Neural-network predictions for possibly hypothetical materials (not calculations).

formula	space group	method	result
V11ZnCu7Si7S15	R3m	ML-r2SCAN meta-GGA	highest electromechanical coupling constant K² (thickness mode) 0.5 %
Ti3(CN2)4	P63/mmc	ML-r2SCAN meta-GGA	calculated density 2.8 g cm⁻³
monoclinic Ba2GaGePd6	#12	ML-r2SCAN meta-GGA	Im ε_inter at ħω = 1 eV 19
Y2Ni3PtPd4	P-4m2	ML-r2SCAN meta-GGA	Im ε_inter at ħω = 1 eV 40
cubic InSr3	#221	ML-r2SCAN meta-GGA	average speed of sound 2.1 km/s
tetragonal ordered Hf0.5Zr0.5VAs	#107	ML-r2SCAN meta-GGA	Im ε_inter at ħω = 1.25 eV 29
orthorhombic CuLaP3Sr	#69	ML-r2SCAN meta-GGA	DOS at the Fermi level 0.31 per eV per atom
rhombohedral Al2Pt7Sc3	#166	ML-r2SCAN meta-GGA	plasmonic FOM (−Re ε/Im ε) at 633 nm 0.1
orthorhombic GaMgV2	#71	ML-r2SCAN meta-GGA	A^U 1.4
BeC12Sr2H10Br2	P-1	ML-r²SCAN+rVV10	speed of longitudinal sound waves 4.7 km/s
monoclinic Al2InPt16Zn3	#10	ML-r2SCAN meta-GGA	Im ε_inter at ħω = 3 eV 14
PtGeS3	C2/m	ML-r²SCAN+rVV10	elastic constant C66 16 GPa